Estimates, from a fitted model

For each compound: ML-estimated volume per atom [Å³]; ML-estimated maximum zone-centre phonon frequency [cm⁻¹]; ML-estimated total thermal conductivity [W/mK]
BaTa6S8: 19.8, 403, 2.1
MnPt2: 14.7, 215, 51
TiP2O3Br8 [P21/c]: 28, 1004, 0.9
K4Eu2MoSi4O16: 15.5, 1059, 2.7
Rb3SnAsSe7: 32, 291, 0.53
TmO2: 12.1, 789, 5.2
KPrNb6Pd3S20: 21, 451, 2.0
SrCaNiF6: 13.6, 504, 2.3
Zr2Te4O11F2 [P-1]: 15.2, 834, 1.6
Cu2Mo3O4: 11.8, 669, 5.0
Li3Hg0.85Ga0.15: 17.7, 378, 32
BaIn2Ge2: 27, 194, 3.6
Cs2Be3Zn2F12: 15.1, 860, 1.5
Si6H4BO2F3: 15.1, 2368, 2.8
KLa5C2Br10: 31, 484, 0.8
TmNi4Ag: 14.0, 305, 30
Mg3MoN4 [P2/c]: 12.7, 906, 9
MoPt1.8Pd0.2: 14.9, 210, 38
CsIn(WO4)2: 19.6, 989, 2.5
K5NaSe4Cl2O12: 18.4, 832, 1.1
CaMgF3: 13.2, 461, 11
NiH8C2Cl2O6: 10.5, 3524, 2.0
Os5Ga3: 14.0, 271, 16
SiVS2O7: 12.7, 1172, 3.1